Estimates, from a fitted model

Columns: ML-estimated c lattice parameter [nm]; ML-estimated melting point T_m [K]; ML-estimated Debye temperature [K]; ML-estimated thermal conductivity k [W/(m K)]; ML-estimated Young's modulus [GPa]
DyGa10.1Cu1.9 (I4/mmm) = 1.062, 807, 302, 27, 110
Nd4Mg3O9 (R3) = 1.543, 2090, 471, 2.9, 200
Sn2InNaS6 (R-3m) = 2.684, 1062, 235, 1.5, 47.6
Co4CeAs2 (P4_2/mnm) = 0.4683, 1493, 344, 2.6, 166
BaNi2Sn2 (I4/mmm) = 1.086, 1316, 211, 14, 65
Bi2Te2.7S0.3 (R-3m) = 3.766, 858, 163, 1.0, 48.5
GeAgSF (R3m) = 1.636, 741, 206, 0.9, 42.2
NiPdF6 (R-3) = 1.457, 911, 350, 3.9, 75
CdPt5As (P4/mmm) = 0.698, 1463, 233, 22, 169
NdSbCu0.99Ag0.01 (P-62m) = 0.775, 1636, 275, 4.9, 107
SrAsGe3 (I4mm) = 1.057, 969, 259, 10, 73
HoAs2Pt2 (I4/mmm) = 1.004, 1669, 222, 13, 110
Ba2PtO2F2 (I4/mmm) = 1.444, 1540, 285, 2.5, 107
InSb2Yb2 (P4/mbm) = 0.659, 1325, 176, 3.6, 65
AgZnYP2 (P-3m1) = 0.656, 1464, 319, 2.3, 112
Ca2Ti2Fe2P4O (I4/mmm) = 1.271, 1669, 389, 3.5, 141
Si6Ni3Al (R-3m) = 1.618, 1389, 532, 58, 192
GaMg2CsTe4 (I-42m) = 1.000, 1101, 156, 1.1, 27.4
MgSrSO (P6_3mc) = 0.950, 1795, 382, 3.9, 93
EuSb2Ru2 (I4/mmm) = 1.195, 1600, 209, 11, 95
Be4Ge (P4/nmm) = 0.622, 1409, 736, 40, 199
Ni3LuB3O9 (P6_3cm) = 0.811, 1721, 571, 5.1, 195
LaAg3H6Pd6N6O3 (P6_3/mcm) = 0.815, 973, 266, 3.2, 74
Co0.6Mg1.4Mo3O8 (P6_3mc) = 1.137, 1567, 501, 5.0, 184